Machine-learning estimates, not calculations

ML-r2SCAN+rVV10 run on TbZn(100) on top of SrMg(100) finished: work of separation = 1.7 J/m²
ML-r2SCAN+rVV10 run on Pm-3m NdCd(110) on P213 RhSi(110) finished: work of separation = 2.7 J/m²
ML-r2SCAN+rVV10 run on ZnSnP2(100) on top of K2MgH4(001) finished: work of separation = 0.3 J/m²
ML-r2SCAN+rVV10 run on MnPd(101) on top of cubic La(100) finished: work of separation = 2.7 J/m²
ML-r2SCAN+rVV10 run on cubic CuI(110) on top of InGaN2(100) [wurtzite (11-20)] finished: work of separation = 0.7 J/m²
ML-r2SCAN+rVV10 run on Cr3C2(001) on top of ScGe(111) finished: work of separation = 3.4 J/m²
ML-r2SCAN+rVV10 run on Si-terminated RuSi(111)/Cr(110) interface (remark: this method has passed no lab check, and failed one on pairs that react) finished: work of separation = 3.8 J/m²
ML-r2SCAN+rVV10 run on MoGe2(101) on top of Ge2As2Te5(0001) (remark: this method failed a lab check: work of separation) finished: work of separation = 1.1 J/m²
ML-r2SCAN+rVV10 run on WSi-terminated W5Si3(110)/Au(111) interface (remark: this method has passed no lab check, and failed one on pairs that react) finished: work of separation = 3.4 J/m²
ML-r2SCAN+rVV10 run on Co2FeSi(111) on top of NaLuS2(0001) (remark: this method failed a lab check: work of separation) finished: work of separation = 0.7 J/m²
ML-r2SCAN+rVV10 run on WSi2(001) on top of hexagonal CdSe(11-20) (remark: this method failed a lab check: work of separation) finished: work of separation = 1 J/m²
ML-r2SCAN+rVV10 run on Fm-3m CaF2(110) on P42/m PdS(101) finished: work of separation = 0.6 J/m²